Machine-learning estimates, not calculations

crystal & theory & remark & result \\
\hline
Pm-3m ErMg(100) on I4/mcm Hf2Si(211) & ML-estimated r2SCAN+rVV10 & - & work of interfacial separation 2.66 J m-2 \\
Pnma Ir$_2$Si (010) with a Pm$\bar{3}$m VRh$_3$ (110) overlayer & ML-estimated r2SCAN+rVV10 & - & work of interfacial separation 4.93 J m-2 \\
TiSi-terminated Ti$_5$Si$_3$ (0001) covered by Mg (0001) & ML-estimated r2SCAN+rVV10 & this method has passed no lab check, and failed one on pairs that react & work of separation (WoS) 1.81 J m-2 \\
P6$_3$/m LaBr$_3$ (10$\bar{1}$0) with a P6$_3$/mcm Hf$_5$Si$_3$ (0001) overlayer & ML-estimated r2SCAN+rVV10 & this method failed a lab check: work of separation & work of interfacial separation 1 J m-2 \\
Fm$\bar{3}$m PbTe (111) with a R$\bar{3}$m RbTbS$_2$ (10$\bar{1}$4) overlayer & ML-estimated r2SCAN+rVV10 & - & work of interfacial separation 0.44 J m-2 \\
Si-terminated La$_2$SiO$_5$ (010) covered by Al (111) & ML-estimated r2SCAN+rVV10 & this method failed a lab check: a work of adhesion's change between two substrates & work of separation (WoS) 1.04 J m-2 \\
I4/mmm Y2BiO2(101) on P-31m Ta2N(11-2-1) & ML-estimated r2SCAN+rVV10 & - & work of interfacial separation 1.82 J m-2 \\
P4/mmm SrNb$_4$O$_6$ (001) with a Cmcm LaRh (010) overlayer & ML-estimated r2SCAN+rVV10 & - & work of interfacial separation 2.44 J m-2 \\